# Neural-network predictions

| Formula | Symmetry | Case | Method | Remark | Result |
|---|---|---|---|---|---|
| C7H8N4 | P2_12_12, no. 18 | - | ML-r2SCAN+rVV10 | - | hole mass 5.9 m_e |
| Lu5Ge3O | I4/mcm, no. 140 | - | ML-r²SCAN | - | bulk modulus 88 GPa |
| amorphous SiO2/HfO2 gate stack with 50% Al–50% Hg oxide dipole layer | - | - | ML-r²SCAN | a learned potential made the glass; this method failed a lab check; the HfO2 is largely crystalline | threshold shift -0.457 V |
| ordered Ba0.5Ca1.5HgSe2 | P2, no. 3 | - | ML-r2SCAN+rVV10 | - | predicted band gap 1.02 eV |
| (100)-oriented LaYAl2O6 surface | Imm2, no. 44 | from the bulk band edges | ML-r²SCAN | - | ionization potential 6.46 eV |
| Sn4As3 on CdSe(10-10) | - | - | ML-r2SCAN with HSE06 band edges | this method failed a lab check | electron barrier -0.04 eV |
| C14H34CuN4O18S2 | P-1, no. 2 | - | ML-HSE06 | - | electronic permittivity 2.53 |
| Tb2GdAl5O12 | P4mm, no. 99 | - | ML-HSE06 | - | electronic permittivity 3.61 |
| Pd(111)/Pd2Si(10−11) interface | - | - | ML-r2SCAN+rVV10 | this method failed a lab check | work of separation 3.25 J/m² |
| Zn3Al14O24 | Cm, no. 8 | V_O× center, O-rich conditions | ML-r²SCAN | - | formation energy 5.55 eV |
| TlGeAs3S6 | P31c | at 300 K | ML-r²SCAN | - | isotopically pure lattice thermal conductivity 0.56 W/(m K) |
| PrMgCo4 | F-43m | - | ML-PBEsol | - | shear modulus 33.3 GPa |
| Zr3Sn2Se8 | C2/m, no. 12 | N_Se center | ML-r2SCAN+rVV10 with HSE06 band edges | further charges may be stable | transition level above valence band (0/-1) 0.00 eV |
| Rb2KPaS4 | P2/m, no. 10 | Rb_i center | ML-HSE06 | further charges may be stable | transition level above valence band (0/-1) 2.79 eV |
| Ba3MgGe2Se8 | C2/c, no. 15 | evaluated at temperature T = 300 K | ML-r²SCAN | - | isotopically pure lattice thermal conductivity 0.53 W/(m K) |
| As2AuS3Br5Cl10 | P2_1/c, no. 14 | - | ML-HSE06 | - | predicted band gap 2.35 eV |
| Ti3Ni4Ga2 | R-3m | - | ML-r²SCAN | - | formation energy -0.46 eV/atom |
| NdS(100) [Fm-3m] on CaTiO3(010) [Pnma] | - | - | ML-r2SCAN+rVV10 with HSE06 band edges | this method failed a lab check; 4f levels left out | electron barrier 0.04 eV |
| Bi2In4O9 | Pbam, no. 55 | - | ML-r2SCAN+rVV10 | - | bulk modulus 96 GPa |
| HfAl7Ga3Ni6Au2 | Pmm2 | - | ML-r²SCAN | - | formation energy -0.54 eV/atom |
| (100)-oriented KMgPO4 surface | Pna2_1, no. 33 | - | ML-r²SCAN | - | ionization potential 5.47 eV |
| Rb9W3C4O20F2 | P2/m, no. 10 | - | ML-HSE06 | - | predicted band gap 2.02 eV |
| TiNi2As2 | P-3m1, no. 164 | V_As migration, ion charge: -3, path: the easiest | ML-r2SCAN+rVV10 on a learned potential's paths | - | migration barrier 1.26 eV |
| body-centered cubic Ta | - | dilute V dopant | ML-r²SCAN | - | heat of solution from its element 0.31 eV |
| (10-10)-oriented Zr3SiC2 surface | P6_3/mmc, no. 194 | - | ML-r²SCAN | - | work function 3.43 eV |
| CdCl2(0001) [R-3m]/BaTiF6(01-12) [R-3m] heterostructure | - | - | ML-r2SCAN+rVV10 with HSE06 band edges | - | valence offset (film less substrate) 1.66 eV |
| Ac2MgMnO6 | Fm-3m, no. 225 | - | ML-r2SCAN+U | - | hole mass 2.26 m_e |
| TbTe2C6 | P-31m, no. 162 | - | ML-r²SCAN | 4f levels left out | predicted band gap 0.00 eV |
| Al(100)/monolayer PtS2 junction | - | - | ML-r2SCAN+rVV10 | - | unrelaxed work of separation 0.82 J/m² |
| LaH2 on a CdZnTe2(001) substrate | - | - | ML-r²SCAN | - | interface energy -1.07 J/m² |
| GaTa2O6 | Pnnm, no. 58 | - | ML-r²SCAN | - | predicted band gap 0.61 eV |
| ordered ZnSn0.5Ge0.5P2 | I-4, no. 82 | - | ML-r²SCAN | - | static dielectric constant 12.5 |